Estimated by a model fitted to DFT

Formula & Space group & Case & Theory & Result \\
\hline
4H-SiC & P63mc & Cl on C's site next to interstitial Mn & ML-estimated DFT-HSE06 & binding energy E$_{b}$ for $\mathrm{Cl_{C}}^{+}$ + $\mathrm{Mn_{i}}^{0}$ -> ($\mathrm{Cl_{C}}$-$\mathrm{Mn_{i}}$)$^{+}$ (energy released on pairing) 1.24 eV \\
rock-salt magnesium oxide & - & pair made of a copper interstitial and a hydrogen interstitial & estimated DFT-HSE06 & binding energy E$_{b}$ for E$_{F}$ = E$_{v}$ + E$_{g}$/2 (energy released on pairing) -0.03 eV \\
β-gallium oxide & No. 12 & pair made of the gallium self-interstitial and a lithium interstitial & surrogate DFT-HSE06 & binding energy E$_{b}$ for neutral pair from neutral constituents (energy released on pairing) -0.02 eV \\
sinoite (disilicon dinitride oxide) & - & pair made of selenium at the oxygen position and a potassium interstitial & estimated DFT-HSE06 & binding energy E$_{b}$ for $\mathrm{Se_{O}}^{+}$ + $\mathrm{K_{i}}^{+}$ -> ($\mathrm{Se_{O}}$-$\mathrm{K_{i}}$)$^{2+}$ (energy released on pairing) -0.42 eV \\
monoclinic ZrO2 & P21/c & Sc on Zr's site next to interstitial N & ML-DFT-HSE06 & binding energy E$_{b}$ for Fermi level at the host's own trapped hole's level (energy released on pairing) 0.67 eV \\
monoclinic hafnium oxide & No. 14 & pair made of nitrogen at the oxygen position and scandium at the hafnium position & ML-DFT-HSE06 & binding energy E$_{b}$ for $\mathrm{N_{O}}^{-}$ + $\mathrm{Sc_{Hf}}^{-}$ -> ($\mathrm{N_{O}}$-$\mathrm{Sc_{Hf}}$)$^{2-}$ (energy released on pairing) -0.4 eV \\
carbon (C) & No. 227 & pair made of magnesium at a substitutional site and vanadium at a substitutional site & estimated DFT-HSE06 & binding energy E$_{b}$ for $\mathrm{Mg_{C}}^{0}$ + $\mathrm{vanadium_{C}}^{+}$ -> ($\mathrm{Mg_{C}}$-$\mathrm{vanadium_{C}}$)$^{+}$ (energy released on pairing) 4.53 eV \\
bixbyite indium oxide & - & pair made of molybdenum at the indium position and titanium at the indium position & ML-DFT-HSE06 & binding energy E$_{b}$ for neutral pair from neutral constituents (energy released on pairing) -0.29 eV \\
β-Si3N4 & P63/m & Al on Si's site next to La on Si's site & ML-predicted DFT-HSE06 & binding energy E$_{b}$ for neutral pair from neutral constituents (energy released on pairing) 0.77 eV \\
wurtzite gallium nitride & No. 186 & pair made of carbon at the nitrogen position and yttrium at the gallium position & ML-estimated DFT-HSE06 & binding energy E$_{b}$ for $\mathrm{C_{N}}^{0}$ + $\mathrm{Y_{Ga}}^{0}$ -> ($\mathrm{C_{N}}$-$\mathrm{Y_{Ga}}$)$^{0}$ (energy released on pairing) 0.18 eV \\
InGaZnO4 & P2/m & Be on In's site next to interstitial O, an ordered alloy & surrogate DFT-HSE06 & binding energy E$_{b}$ for $\mathrm{Be_{In}}^{0}$ + $\mathrm{O_{i}}^{+}$ -> ($\mathrm{Be_{In}}$-$\mathrm{O_{i}}$)$^{+}$ (energy released on pairing) 1.37 eV \\
A-type lanthanum oxide & - & pair made of gallium at the oxygen position and tantalum at the lanthanum position & surrogate DFT-HSE06 & binding energy E$_{b}$ for $\mathrm{Ga_{O}}^{5+}$ + $\mathrm{Ta_{La}}^{2+}$ -> ($\mathrm{Ga_{O}}$-$\mathrm{Ta_{La}}$)$^{7+}$ (energy released on pairing) -0.23 eV \\
alpha-quartz SiO2 & P3221 & Y on Si's site next to Zr on Si's site & surrogate DFT-HSE06 & binding energy E$_{b}$ for neutral pair from neutral constituents (energy released on pairing) 0.42 eV \\
wurtzite AlN & P63mc & Fe on Al's site next to interstitial K & surrogate DFT-HSE06 & binding energy E$_{b}$ for $\mathrm{Fe_{Al}}^{-}$ + $\mathrm{K_{i}}^{+}$ -> ($\mathrm{Fe_{Al}}$-$\mathrm{K_{i}}$)$^{0}$ (energy released on pairing) 1.03 eV \\
diamond cubic silicon & - & pair made of palladium at a substitutional site and an iron interstitial & ML-DFT-HSE06 & binding energy E$_{b}$ for $\mathrm{Pd_{Si}}^{0}$ + $\mathrm{Fe_{i}}^{0}$ -> ($\mathrm{Pd_{Si}}$-$\mathrm{Fe_{i}}$)$^{0}$ (energy released on pairing) 0.98 eV \\
θ-Al2O3 & C2/m & Li on Al's site next to Si on Al's site & estimated DFT-HSE06 & binding energy E$_{b}$ for p-type limit, E$_{F}$ = E$_{v}$ (energy released on pairing) -0.25 eV \\
ZB gallium arsenide & - & pair made of fluorine at the arsenic position and tin at the gallium position & ML-predicted DFT-HSE06 & binding energy E$_{b}$ for $\mathrm{F_{As}}^{2-}$ + $\mathrm{Sn_{Ga}}^{+}$ -> ($\mathrm{F_{As}}$-$\mathrm{Sn_{Ga}}$)$^{-}$ (energy released on pairing) 1.49 eV \\
diamond-cubic germanium & - & pair made of gold at a substitutional site and phosphorus at a substitutional site & surrogate DFT-HSE06 & binding energy E$_{b}$ for neutral pair from neutral constituents (energy released on pairing) 1.23 eV \\
ordered Hf$_{0.5}$Zr$_{0.5}$O$_{2}$ & No. 7 & pair made of iron at the hafnium position and manganese at the hafnium position, ordered alloy & surrogate DFT-HSE06 & binding energy E$_{b}$ for $\mathrm{Fe_{Hf}}^{+}$ + $\mathrm{Mn_{Hf}}^{+}$ -> ($\mathrm{Fe_{Hf}}$-$\mathrm{Mn_{Hf}}$)$^{2+}$ (energy released on pairing) -0.02 eV \\
3C-gallium phosphide & - & pair made of oxygen at the phosphorus position and yttrium at the gallium position & surrogate DFT-HSE06 & binding energy E$_{b}$ for n-type limit, E$_{F}$ = E$_{c}$ (energy released on pairing) 1.12 eV \\
2H-WS2 & P63/mmc & Li on W's site next to Se on S's site & ML-estimated DFT-HSE06 & binding energy E$_{b}$ for $\mathrm{Li_{W}}^{3-}$ + $\mathrm{Se_{S}}^{0}$ -> ($\mathrm{Li_{W}}$-$\mathrm{Se_{S}}$)$^{3-}$ (energy released on pairing) 0 eV \\
zinc-blende boron nitride & - & pair made of cadmium at the boron position and hafnium at the boron position & surrogate DFT-HSE06 & binding energy E$_{b}$ for $\mathrm{Cd_{B}}^{-}$ + $\mathrm{Hf_{B}}^{-}$ -> ($\mathrm{Cd_{B}}$-$\mathrm{Hf_{B}}$)$^{2-}$ (energy released on pairing) 0.22 eV \\
wurtzite ZnO & P63mc & interstitial Cl next to interstitial Li & ML-DFT-HSE06 & binding energy E$_{b}$ for $\mathrm{Cl_{i}}^{+}$ + $\mathrm{Li_{i}}^{+}$ -> ($\mathrm{Cl_{i}}$-$\mathrm{Li_{i}}$)$^{2+}$ (energy released on pairing) -0.23 eV \\
cubic Y2O3 & Ia-3 & As on Y's site next to interstitial O & estimated DFT-HSE06 & binding energy E$_{b}$ for $\mathrm{As_{Y}}^{2-}$ + $\mathrm{O_{i}}^{2-}$ -> ($\mathrm{As_{Y}}$-$\mathrm{O_{i}}$)$^{4-}$ (energy released on pairing) -1.03 eV \\